Machine-learning estimates, not calculations

Task: estimate the ML-estimated r²SCAN+rVV10 result for Ta3B2 (100)/YPO4 (110) (remark: this method failed a lab check: work of separation).
Answer: interface separation energy 1.31 J/m^2

Task: estimate the ML-estimated r²SCAN+rVV10 result for CrB4 (100)/SrNbO3 (010).
Answer: interface separation energy 3.87 J/m^2

Q: What does ML-estimated r²SCAN+rVV10 give for Ni2In3 (0001)/Pa (101)?
A: The interface separation energy is 3.06 J/m^2.

Task: estimate the ML-estimated r²SCAN+rVV10 result for MnIr (112)/Yb (100).
Answer: interface separation energy 3.09 J/m^2

Task: estimate the ML-estimated r²SCAN+rVV10 result for YGe3 (010)/Mo (110).
Answer: interface separation energy 4.2 J/m^2

Task: estimate the ML-estimated r²SCAN+rVV10 result for matlockite-type LaOBr (001) with a Tl (0001) overlayer (remark: this method failed a lab check: a work of adhesion's change between two substrates).
Answer: work of interfacial separation per unit area 0.33 J/m^2

Q: What does ML-estimated r²SCAN+rVV10 give for NiB (010)/body-centered cubic W (111)?
A: The interface separation energy is 4.12 J/m^2.

Q: What does ML-estimated r²SCAN+rVV10 give for β-Co (100)/Ag (100)?
A: The interface separation energy is 2.76 J/m^2.

Q: What does ML-estimated r²SCAN+rVV10 give for WB2 (0001)/LuPd (110)?
A: The interface separation energy is 3.62 J/m^2.

Task: estimate the ML-estimated r²SCAN+rVV10 result for Ti2AlN (0001)/SrCO3 (001) (remark: this method failed a lab check: work of separation).
Answer: interface separation energy 0.88 J/m^2

Task: estimate the ML-estimated r²SCAN+rVV10 result for CaMg2N2 (10-11)/AlGaN2 (010) [wurtzite (10-10)].
Answer: interface separation energy 1.17 J/m^2

Task: estimate the ML-estimated r²SCAN+rVV10 result for RbLaS2 (0001)/tetragonal PbTiO3 (100).
Answer: interface separation energy 0.37 J/m^2